Predictions of a model fitted to DFT

CuRbSe (space group Cmcm, #63) was studied in ML-r2SCAN+rVV10, where its elastic constant (C33) equals 42 GPa. BrClSi (space group Cmcm, #63) was studied in ML-r2SCAN+rVV10, where its estimated gap slope with log volume equals 0.9 eV. Within ML-r2SCAN with HSE06's shift, amorphous Ni73Zr27 oxynitride with 32% N (remark: a learned potential made the glass; this method failed a lab check) is found to have a refractive index at 633 nm of 2.32. Y3Zn2Pd (space group Cmmm) was studied in ML-r²SCAN, where its interband ε2 (1.5 eV) equals 15.